{"compound": "C7H7PO4", "space_group": "Pna21", "method": "ML-r2SCAN+rVV10", "hole DOS mass m_dh [m_e]": 9}
{"compound": "Ti5Mn4Co", "space_group": "P4/mmm", "method": "ML-r²SCAN", "imaginary part of the dielectric constant at a wavelength of 633 nm": 19}
{"compound": "rhombohedral ScTi₄Ni₅Rh₅", "space_group": "No. 160", "method": "ML-r²SCAN", "imaginary part of the interband dielectric function at 1.25 eV": 35}
{"compound": "orthorhombic BaSn₂P₄", "space_group": "No. 70", "method": "ML-r2SCAN + SOC", "spin splitting of the conduction band [meV]": 0}
{"compound": "rhombohedral ordered Ba₀.₅Ca₀.₅LaIn₂", "space_group": "No. 166", "method": "ML-r²SCAN", "remark": "probably metallic, and in good metals electrons carry most of the heat", "minimal lattice thermal conductivity (k_min) [W m⁻¹ K⁻¹]": 0.38}
{"compound": "tetragonal SrAg₂Mo₄", "space_group": "No. 139", "method": "ML-r²SCAN", "lowest-energy plasmon [eV]": 11}
{"compound": "Sc4AuAg", "space_group": "F-43m", "method": "ML-r²SCAN", "reflectance at 550 nm [%]": 56}
{"compound": "K3Pu2PaW2S11", "space_group": "C2/m", "method": "ML-r2SCAN+rVV10", "formation energy with SOC [eV per atom]": -1.5}
{"compound": "orthorhombic CaAg₂Ge₁₁S₁₆", "space_group": "No. 16", "system": "at a temperature of 300 K", "method": "ML-r²SCAN", "upper cut-off frequency enclosing 90% of the integrated spectral thermal conductivity κ(ω) [cm⁻¹]": 135}
{"compound": "orthorhombic GeCoAuIn", "space_group": "No. 47", "method": "ML-r²SCAN", "lowest Drude plasma frequency [eV]": 3.3}
{"compound": "orthorhombic Al₅Mg", "space_group": "No. 71", "method": "ML-r²SCAN", "resistivity × MFP along the best axis [×10⁻¹⁶ Ω m²]": 6.4}
{"compound": "RaCa3Ti4O12", "space_group": "Pm", "method": "ML-r2SCAN + SOC", "r2SCAN-calculated gap including spin-orbit effects [eV]": 2.6}
{"compound": "tetragonal LaZrPd₆", "space_group": "No. 123", "method": "ML-r²SCAN", "electronic DOS at the Fermi energy [per eV per atom]": 0.18}
{"compound": "orthorhombic Li₄Ba₃Sn₄", "space_group": "No. 71", "method": "ML-r2SCAN+rVV10", "imaginary part of the interband dielectric function at 3 eV": 11}
{"compound": "triclinic Cs₂BaThSe₄", "space_group": "No. 1", "method": "ML-r2SCAN+rVV10", "vibrational Helmholtz free energy at 100 K [meV atom⁻¹]": 7}
{"compound": "triclinic Y₄Zr₃O₁₂", "space_group": "No. 2", "method": "ML-r²SCAN", "effective mass of the hole polaron [m_e]": 12}